Task: estimate the ML-r2SCAN result for BiPdSe [#198].
Answer: universal anisotropy index 0.111